At the ML-r²SCAN shifted to the HSE06 gap level, Ca7Zr(BO3)6 (P213) shows a long-wavelength limit of the optical refractive index n∞ of 1.69.